At the ML-r²SCAN+rVV10 with HSE06 band edges level, Pnma LaBO3(101) on Pnma Sr2Si(001) shows a valence offset (film less substrate) of -4.8 eV.
According to ML-r²SCAN+rVV10, rhombohedral ScAsO3 (#148) has a hole mass of 1.5 m_e.
According to ML-r²SCAN with HSE06 band edges, Zr3Au on β-Ga2O3(100) (remark: this method failed a lab check) has an electron barrier of 0.1 eV.
According to ML-r²SCAN+rVV10 with HSE06 band edges, Fm-3m Mg2Si(110) on Ia-3 La2O3(110) has a valence offset (film less substrate) of 3.6 eV.
At the ML-r²SCAN+rVV10 level, monoclinic BiAgSr2S4 (#10) shows a mean electron effective mass of 0.3 m_e.
At the ML-r²SCAN+rVV10 level, tetragonal PdPuCl6 (#127) shows a formation energy of -1.5 eV/atom.
At the ML-RPBE level, the (211) facet of tetragonal YHf2Ge2 (#127) shows an adsorption energy of H by RPBE of -1.1 eV.
According to ML-r2SCAN meta-GGA, a neutral vacancy on the O sublattice in trigonal Sr2PrO3 (#164) (O-rich) has a formation energy of 6.7 eV.
According to ML-r²SCAN with HSE06's shift, amorphous Si66Al18Zn16 oxide (remark: a learned potential made the glass; this method failed a lab check) has an estimated Tauc gap of 5.3 eV.
According to ML-HSE06 + spin-orbit coupling, the In0.75Al0.25As/Al0.9375Ga0.0625As0.9375Sb0.0625 heterojunction on a (001) InP substrate (remark: this method failed a lab check) has a hole barrier from the first layer into the second of 0.2 eV.
At the ML-r2SCAN meta-GGA level, a neutral vacancy on the Pt sublattice in rhombohedral Pt7Ni2FeHf2 (#167) (Pt-rich) shows a formation energy of 1.8 eV.
According to ML-r²SCAN+rVV10, triclinic Y6As3P3Se7 (#1) has a shear modulus of 45 GPa.
At the ML-HSE06 + spin-orbit coupling level, the InP/Al0.375Ga0.625As0.375Sb0.625 heterojunction on a (110) InAs0.6875P0.3125 substrate (remark: this method failed a lab check) shows an electron barrier from the first layer into the second of 0.6 eV.
At the ML-r²SCAN+rVV10 level, RuAl(110) on WSi2(110) (molybdenum disilicide structure) (remark: this method failed a lab check) shows a work of separation of 4.5 J/m².
According to ML-r²SCAN, quasi-harmonic to first order, orthorhombic Re4GaV5Mn2B6 (#71) has a mean linear thermal expansion at 300 K by r2SCAN of 6 10⁻⁶/K.
According to ML-r²SCAN with HSE06 band edges, a Sb-on-Sc antisite in monoclinic Tl2Sc3Sb15Te30 (#15) (remark: further charges may be stable) has a transition level above valence band (0/-1) of 0.7 eV.
According to ML-r2SCAN meta-GGA, hexagonal Sn3PdIr2Y3 (#189) has a shear modulus of 55 GPa.
At the ML-r2SCAN meta-GGA level, the (201) facet of monoclinic GaCuLa (#12) shows a surface energy of 1.0 J/m2.
According to ML-r2SCAN meta-GGA, triclinic MoCd6BeS3O7 (#2) has a mean electron effective mass of 0.6 m_e.
According to ML-r²SCAN+rVV10, Rb2TmInHg2Br10 (P-1) (remark: 4f levels left out) has an estimated band gap of 2.2 eV.
At the ML-r2SCAN meta-GGA level, the (100) surface of In4ScN5 (P21) shows an ionization energy of 5.1 eV.
At the ML-r2SCAN meta-GGA level, the (010) facet of orthorhombic Zn2IrNb4 (#65) shows a surface energy of 2.2 J/m2.
At the ML-r²SCAN+rVV10 level, bilayer CuCSO3F3 (remark: this method failed a lab check) shows a work of separation of 0.15 J/m².
At the ML-r2SCAN meta-GGA level, the (20-21) facet of hexagonal CuHoSi (#194) shows a work function of 3.6 eV.